## Al2UO6 (C2/c, monoclinic), at T = 300 K
ML-r²SCAN+rVV10 results
isotopically pure lattice thermal conductivity: 6 W/(m K)

## CuFe2F8 (Pnma, orthorhombic)
ML-r²SCAN+U results
formation energy: -2.4 eV/atom

## Pb2MoF8 (P-1)
ML-r²SCAN+U+rVV10 results
estimated band gap: 2.0 eV

## junction between La0.5Y0.5Sc0.75Lu0.25O3 and SrTi0.75Hf0.25O3, coherently strained to (001)-oriented BaHf0.25Sn0.75O3
an ML model of a dielectric-dependent hybrid+SOC results
remark: this method failed a lab check
hole barrier from the first layer into the second: 0.0 eV

## amorphous Y69Si31 oxide
ML-r²SCAN+rVV10 results
remark: a learned potential made the glass
density: 4.5 g/cm³

## BaSr5Te6 (310) (C2/m, monoclinic), from the bulk band edges
ML-r²SCAN+rVV10 results
ionization energy: 4.7 eV

## Ru3W (111) (Pm-3m, cubic)
an ML model of the study of adsorption in HSE06+D4 (starting from r²SCAN's structures) results
adsorption energy of OH by HSE06+D4: -1.0 eV

## zirconium/SiGe(001) metal-semiconductor junction
ML-r²SCAN with HSE06 band edges results
remark: this method failed a lab check
electron barrier: 0.4 eV

## P6_3/mmc Ti2AlC(0001) contact to R-3m antimony telluride (0001)
ML-r²SCAN+rVV10 with HSE06 band edges results
remark: this method failed a lab check
electron barrier: -0.3 eV

## Hf2Au/AlGaN2(10-10) metal-semiconductor junction
ML-r²SCAN results
interface energy: -0.6 J/m²

## V7Ca8O22 (C2/m, monoclinic)
ML-r²SCAN+U+rVV10 results
formation energy: -3.0 eV/atom

## Sn2CS2 (Cmcm), neutral C vacancy, C-rich
ML-r²SCAN+rVV10 results
formation energy: 2.1 eV